Task: estimate the ML-r2SCAN with HSE06 band edges result for BAs(001) covered by LaRh3 (remark: this method failed a lab check).
Answer: Schottky barrier to the conduction band 1.36 eV